Estimates for ideal, clean interfaces

When BaO (100) (Fm-3m) with a SrPo (100) (Fm-3m) overlayer is calculated with ML-predicted r2SCAN+rVV10, the work of separation (WoS) is 0.5 J m⁻².

When R-3m NaN3(01-12) on Pnma K2SO4(001) is calculated with ML-predicted r2SCAN+rVV10, the work of separation (WoS) is 0.3 J m⁻².